Machine-learning estimates, not calculations

| crystal | symmetry | system | theory | result |
|---|---|---|---|---|
| β-Si3N4 | P63/m | substitutional Al on the Si site immediately neighbouring a single O interstitial | ML-estimated HSE06 | charge-conserving binding energy for Al_Si(-1) + O_i(0) → Al_Si–O_i(-1) 0.37 eV |
| β-Ga2O3 | - | Br_O-Ge_Ga complex | ML-estimated HSE06 | binding energy, neutral complex from neutral partners -0.48 eV |